Neural-network predictions for possibly hypothetical materials (not simulated directly)

We ran ML-DFT-r2SCAN on HfSi on diamond(111) and found that its specific interface energy γ_i is 3.15 J m-2.
We ran ML-DFT-r2SCAN on a PtTe/4H-SiC(000-1) Schottky junction and found that its specific interface energy γ_i is 0.73 J m-2.
When NbB2 on In2AsP(110) is calculated with ML-DFT-r2SCAN, the specific interface energy γ_i is 1.26 J m-2.
We ran ML-DFT-r2SCAN on a Ca2In/c-BN(110) Schottky junction and found that its specific interface energy γ_i is 2.77 J m-2.
We ran ML-DFT-r2SCAN on an YRh/SiGe(100) Schottky junction and found that its specific interface energy γ_i is -0.25 J m-2.
When a W2B/Cd2SeTe(110) Schottky junction is calculated with ML-DFT-r2SCAN, the specific interface energy γ_i is 2.10 J m-2.
We ran ML-DFT-r2SCAN on a ZrH/AlP(001) Schottky junction and found that its specific interface energy γ_i is -0.26 J m-2.
We ran ML-DFT-r2SCAN on a LaB6/AlGaN2(10-10) Schottky junction and found that its specific interface energy γ_i is 1.89 J m-2.
We ran ML-DFT-r2SCAN on Nb on Cd2SeTe(001) and found that its specific interface energy γ_i is 0.19 J m-2.
When a V3Pt/AlAs(110) Schottky junction is calculated with ML-DFT-r2SCAN, the specific interface energy γ_i is 1.15 J m-2.
When a PdSi/c-BN(001) Schottky junction is calculated with ML-DFT-r2SCAN, the specific interface energy γ_i is 3.87 J m-2.
When a PdAs2/GaSb(100) Schottky junction is calculated with ML-DFT-r2SCAN, the specific interface energy γ_i is 0.66 J m-2.
We ran ML-DFT-r2SCAN on a ZrNi2Ga/ZnTe(110) Schottky junction and found that its specific interface energy γ_i is 0.41 J m-2.
When a ZrC/GaAs(110) Schottky junction is calculated with ML-DFT-r2SCAN, the specific interface energy γ_i is 0.34 J m-2.
When a MoSi2/β-Ga2O3(010) Schottky junction is calculated with ML-DFT-r2SCAN, the specific interface energy γ_i is 1.85 J m-2.
We ran ML-DFT-r2SCAN on TiFe on Si(001) and found that its specific interface energy γ_i is 0.71 J m-2.
We ran ML-DFT-r2SCAN on a CrSi/Si(110) Schottky junction, with interfacial Cl and found that its specific interface energy γ_i is 1.30 J m-2.
We ran ML-DFT-r2SCAN on a LuSi/AlN(0001) Schottky junction and found that its specific interface energy γ_i is 1.83 J m-2.
We ran ML-DFT-r2SCAN on Mo2B on 3C-SiC(110) and found that its specific interface energy γ_i is 2.69 J m-2.
We ran ML-DFT-r2SCAN on a ScAl3/Ga2AsP(110) Schottky junction and found that its specific interface energy γ_i is 0.55 J m-2.
We ran ML-DFT-r2SCAN on a RuAl/ZnO(10-10) Schottky junction and found that its specific interface energy γ_i is 0.21 J m-2.
We ran ML-DFT-r2SCAN on a Ta2B/Si(111) Schottky junction, with interfacial Mg and found that its specific interface energy γ_i is 1.15 J m-2.
We ran ML-DFT-r2SCAN on a ScRh3/InGaAs2(001) Schottky junction and found that its specific interface energy γ_i is 0.02 J m-2.
We ran ML-DFT-r2SCAN on a Ti2In5/AlGaAs2(110) Schottky junction and found that its specific interface energy γ_i is 0.78 J m-2.
When a MnSi/Ga2AsP(001) Schottky junction is calculated with ML-DFT-r2SCAN, the specific interface energy γ_i is 2.16 J m-2.
When a Hf5Sn3/AlP(110) Schottky junction is calculated with ML-DFT-r2SCAN, the specific interface energy γ_i is 0.39 J m-2.
When a Ti2Pd3/Si(100) Schottky junction, with interfacial Ag is calculated with ML-DFT-r2SCAN, the specific interface energy γ_i is 0.34 J m-2.
When an IrSn2/CdZnTe2(001) Schottky junction is calculated with ML-DFT-r2SCAN, the specific interface energy γ_i is 0.83 J m-2.
When a ScPd2Ga/ZnSe(001) Schottky junction is calculated with ML-DFT-r2SCAN, the specific interface energy γ_i is -0.04 J m-2.
We ran ML-DFT-r2SCAN on a Pt/AlSb(110) Schottky junction and found that its specific interface energy γ_i is -2.91 J m-2.
When a PtSi/diamond(110) Schottky junction is calculated with ML-DFT-r2SCAN, the specific interface energy γ_i is 3.90 J m-2.
When NiBi2 on InP(110) is calculated with ML-DFT-r2SCAN, the specific interface energy γ_i is 0.48 J m-2.